Approximate values: calculated results with some random noise added.

Method: approximate HSE06; property: migration barrier within the (0 0 1) plane; structure: diffusion of interstitial Cu in hexagonal La2O3 (singly positive); value: about 0.26 eV.
Approximate r2SCAN puts the Em along [0 1 0] for diffusion of interstitial Cu in orthorhombic YF3 (singly positive) at about 1.10 eV.
Using approximate r2SCAN, we find that the migration barrier within the (0 0 1) plane for Ru migration by the interstitial mechanism in BN (P63/mmc, hexagonal, charge +1, unpaired electrons: 1) (remark: If the spin changes on the way, to 3 unpaired electrons, the barrier in r2SCAN could be as low as 1.15 eV; If the spin changes on the way, to 3 unpaired electrons, the barrier in HSE06 could be as low as 1.23 eV) is 0.9 eV.
Q: What is the approximate r2SCAN migration barrier within the (0 0 1) plane for diffusion of interstitial H in tetragonal SnO (singly positive)? A: 0.12 eV.
This section concerns diffusion of interstitial Si in GaAs (doubly positive), whose three-dimensional migration energy in approximate r2SCAN is 0.81 eV.
Here the migration barrier within the (0 0 1) plane for diffusion of interstitial Cu in rhombohedral LiTaO3 (doubly positive, unpaired electrons: 1) is given by approximate HSE06 as about 1.07 eV.
The approximate r2SCAN prediction for the three-dimensional migration energy of Ga-vacancy-assisted migration of Ga-site Sc in GaAs (triply negative) is about 2.05 eV.
Approximate HSE06 predicts the three-dimensional migration energy for diffusion of interstitial Ar in ZnTe (net charge 0) to be 1.03 eV.
Checked the approximate HSE06 three-dimensional migration energy for Zn migration by the interstitial mechanism in MgO (Fm-3m, rock-salt, charge 0) and got about 0.9 eV.
Within the approximate r2SCAN approximation, the three-dimensional migration energy for Ga-vacancy-assisted migration of Ga-site Al in GaP (triply negative) takes the value about 2.12 eV.
According to approximate HSE06, the three-dimensional migration energy for F migration by the vacancy mechanism in BN (F-43m, zinc-blende, on N's site, paired with a vacancy of N, charge +3) (remark: The guest and the vacancy have formal charges of one sign, so they may repel, and be kept together only by the definition) equals about 6.0 eV.
Turning to Mg-vacancy-assisted migration of Mg-site Sc in MgO (singly negative), the approximate r2SCAN three-dimensional migration energy amounts to about 2.7 eV.
Applied to diffusion of interstitial Br in polar orthorhombic HfO2 (singly negative) (remark: In r2SCAN a form with the displaced host atom further from the guest, or the host further rearranged, lies up to 0.3 eV below the lowest compact form), approximate HSE06 gives the Em along [0 0 1] as 1.04 eV.
The migration barrier within the (0 0 1) plane that approximate HSE06 assigns to diffusion of interstitial Fe in hexagonal BN (singly positive, unpaired electrons: 3) is 0.2 eV.
The value we adopt for the approximate HSE06 Em along [0 1 0] of diffusion of interstitial Mg in β-Ga2O3 (doubly positive) is 0.6 eV.
Modelling Al-vacancy-assisted migration of Al-site Ca in AlAs (net charge -4) (remark: The guest and the vacancy have formal charges of one sign, so they may repel, and be kept together only by the definition; In r2SCAN a form with the empty site further from the guest, or the host further rearranged, lies up to 0.1 eV below the lowest compact form; The r2SCAN search in 216 sites also met a path whose top is at only about 1.5 eV) with approximate HSE06, one finds that the three-dimensional migration energy is about 2.2 eV.
What does approximate HSE06 give for the three-dimensional migration energy of diffusion of interstitial Ta in rhombohedral LaAlO3 (net charge +5) (remark: In r2SCAN a form with the displaced host atom further from the guest, or the host further rearranged, lies up to 0.7 eV below the lowest compact form)? about 4.45 eV.
